formula	space group	functional	mh* [mₑ]
monoclinic SrMg(PO4)Br	C2/c	ML-DFT-r2SCAN	4
tetragonal Ca2Sn4S9	I-4	ML-r2SCAN+rVV10	2.6
monoclinic Ba4NaAg3Ir4F24	P2/c	ML-DFT-r2SCAN	21
monoclinic NiInIO6	Cc	ML-r2SCAN+U	9
triclinic KAgPtPbO6	P1	ML-DFT-r2SCAN	4
Ta2W2O11	R-3m	ML-r2SCAN+rVV10	4
monoclinic potassium tetrachloroborate	P21/m	ML-r2SCAN+rVV10	4
orthorhombic BaCuDySe3	Cmcm	ML-DFT-r2SCAN	0.8
cubic K2LiCo(NO2)6	Fm-3	ML-r2SCAN+U	4
monoclinic arsenic(V) fluoride	C2/c	ML-r2SCAN+rVV10	20
triclinic La2ZnMnO6	P-1	ML-r2SCAN+U	1.8
ScCuSn2BrO4	Pmn21	ML-DFT-r2SCAN	1.3
trigonal NaGaSbH	P3m1	ML-DFT-r2SCAN	0.4
orthorhombic Ba3I5Cl	Pnna	ML-r2SCAN+rVV10	2.3
monoclinic Ca2MoO5	C2/m	ML-DFT-r2SCAN	4
In3Ga3FeI6F6	P4/mmm	ML-r2SCAN+U	1.8